Surrogate-model predictions

estimated DFT-HSE06 gives a K interstitial defect paired with a C interstitial defect in Ge a complex binding energy (neutral pair from neutral constituents, > 0 is attractive) of 0.93 eV.

surrogate DFT-HSE06 gives Mg at the Si position paired with La at the Si position in β-Si$_3$N$_4$ a complex binding energy (E$_F$ at the CBM, > 0 is attractive) of -1.05 eV.

estimated DFT-HSE06 predicts that a F interstitial defect paired with an O monovacancy in β-Ga$_2$O$_3$ [C2/m] has a complex binding energy (E$_F$ at the CBM, > 0 is attractive) of 0.73 eV.

estimated DFT-HSE06 predicts that Be on Si's site next to Zr on Si's site in Si2N2O [Cmc21] has a complex binding energy (neutral pair from neutral constituents, > 0 is attractive) of 0.81 eV.

ML-estimated DFT-HSE06 gives a Cr interstitial defect paired with an Al monovacancy in aluminum arsenide (AlAs) a complex binding energy ($\mathrm{V_{Al}}$ (q = -1) + $\mathrm{Cr_{i}}$ (q = +1) ⇌ ($\mathrm{V_{Al}}$-$\mathrm{Cr_{i}}$) (q = 0), > 0 is attractive) of 2.05 eV.

ML-predicted DFT-HSE06 predicts that a K interstitial defect paired with In at the Ga position in gallium nitride (GaN) has a complex binding energy ($\mathrm{In_{Ga}}$ (q = 0) + $\mathrm{K_{i}}$ (q = +1) ⇌ ($\mathrm{In_{Ga}}$-$\mathrm{K_{i}}$) (q = +1), > 0 is attractive) of 0.08 eV.

ML-estimated DFT-HSE06 gives Mn on C's site next to S on C's site in 3C-SiC [F-43m] a complex binding energy ($\mathrm{Mn_{C}}$ (q = 0) + $\mathrm{S_{C}}$ (q = +2) + e⁻ ⇌ ($\mathrm{Mn_{C}}$-$\mathrm{S_{C}}$) (q = +1), > 0 is attractive) of 0.32 eV.

surrogate DFT-HSE06 predicts that Ba on Si's site next to Ga on O's site in alpha-quartz SiO2 [P3221] has a complex binding energy (neutral pair from neutral constituents, > 0 is attractive) of 6.51 eV.

ML-estimated DFT-HSE06 gives a Si monovacancy paired with La at the Si position in zircon (ZrSiO$_4$) a complex binding energy (E$_F$ at the VBM, > 0 is attractive) of 2.25 eV.

ML-predicted DFT-HSE06 gives a F interstitial defect paired with K at the Zn position in indium gallium zinc oxide (InGaZnO$_4$) [P2/m] (an ordered alloy) a complex binding energy ($\mathrm{K_{Zn}}$ (q = -1) + $\mathrm{F_{i}}$ (q = 0) ⇌ ($\mathrm{K_{Zn}}$-$\mathrm{F_{i}}$) (q = -1), > 0 is attractive) of 0.85 eV.

ML-predicted DFT-HSE06 predicts that Ga on B's site next to Na on B's site in h-BN [P63/mmc] has a complex binding energy ($\mathrm{Ga_{B}}$ (q = 0) + $\mathrm{Na_{B}}$ (q = 0) + h⁺ ⇌ ($\mathrm{Ga_{B}}$-$\mathrm{Na_{B}}$) (q = +1), > 0 is attractive) of 1.24 eV.

surrogate DFT-HSE06 predicts that the Zn self-interstitial paired with Cl at the O position in zinc oxide (ZnO) has a complex binding energy ($\mathrm{Cl_{O}}$ (q = +1) + $\mathrm{Zn_{i}}$ (q = +2) + 2 e⁻ ⇌ ($\mathrm{Cl_{O}}$-$\mathrm{Zn_{i}}$) (q = +1), > 0 is attractive) of -0.62 eV.

ML-DFT-HSE06 predicts that a N interstitial defect paired with substitutional O in C [Fd$\bar{3}$m] has a complex binding energy (E$_F$ at midgap, > 0 is attractive) of 4.41 eV.

surrogate DFT-HSE06 gives a C interstitial defect paired with B at the Hf position in hafnium oxide (HfO$_2$) [Pca2$_1$] a complex binding energy ($\mathrm{B_{Hf}}$ (q = -3) + $\mathrm{C_{i}}$ (q = -2) ⇌ ($\mathrm{B_{Hf}}$-$\mathrm{C_{i}}$) (q = -5), > 0 is attractive) of 0.87 eV.

ML-estimated DFT-HSE06 predicts that P on O's site next to a vacancy of Zr in HfZrO4 [Pc] (an ordered alloy) has a complex binding energy (Fermi level at the host's own trapped hole's level, > 0 is attractive) of 5.02 eV.

ML-estimated DFT-HSE06 predicts that Zr at the Sn position paired with C at the O position in α-SnO [P4/nmm] has a complex binding energy ($\mathrm{C_{O}}$ (q = +4) + $\mathrm{Zr_{Sn}}$ (q = 0) ⇌ ($\mathrm{C_{O}}$-$\mathrm{Zr_{Sn}}$) (q = +4), > 0 is attractive) of 0.34 eV.